1. MgCo2TcO6 in Cmce, neutral Mg vacancy, Mg-rich: ML-r²SCAN energy of formation 6.21 eV
2. W3MoS8 in P-6m2, neutral W vacancy, W-rich: ML-r²SCAN+rVV10 energy of formation 6.94 eV
3. Rb2Ag2SeO in P-1, v_O^0 defect, O-rich: ML-r²SCAN energy of formation 2.91 eV
4. Mo8C7 in P4332, v_Mo^0 defect, Mo-rich: ML-r²SCAN energy of formation 2.06 eV
5. Mg3ZnCo in Pm-3m, neutral Zn vacancy, Zn-rich: ML-r²SCAN energy of formation 0.85 eV
6. Cs6Ag3Nb2SbTe12 in C2/c, v_Ag^0 defect, Ag-rich: ML-r²SCAN+rVV10 energy of formation 1.10 eV
7. Mg3Hg6TeSe8 in P2/c, v_Se^0 defect, Se-rich: ML-r²SCAN+rVV10 energy of formation 1.41 eV
8. Ni4ZnGa6Ge2 in R-3m, v_Ge^0 defect, Ge-rich: ML-r²SCAN energy of formation 0.57 eV
9. BaRhPdAl5 in Imm2, v_Pd^0 defect, Pd-rich: ML-r²SCAN energy of formation 3.04 eV
10. SiGeSe3 in P-31m, neutral Ge vacancy, Ge-rich: ML-r²SCAN+rVV10 energy of formation 1.42 eV
11. Bi3O3Se in R-3, v_O^0 defect, O-rich: ML-r²SCAN energy of formation 2.48 eV
12. YSi in Cmcm, neutral Y vacancy, Y-rich: ML-r²SCAN energy of formation 3.45 eV